Approximate values from a learned model for real and hypothetical materials (not first-principles results)

| Formula | Symmetry | Case | Theory | Remark | Result |
|---|---|---|---|---|---|
| ordered GaSb0.75As0.25 | P-43m | arsenic-site oxygen (OAs), in the growth that favours it most | ML-r²SCAN+rVV10 with HSE06 band edges | further charges may be stable | formation energy with the Fermi level at midgap 2.90 eV |
| Pd8ZnSb2 | Immm | - | ML-DFT-PBEsol | - | shear elastic modulus 46.4 GPa |